Approximate values from a learned model for possibly hypothetical materials.

- TlV₂O₄(IO₃)₃ (Ima2): ML-r2SCAN shifted to the HSE06 gap direct absorption at 589 nm 0 per μm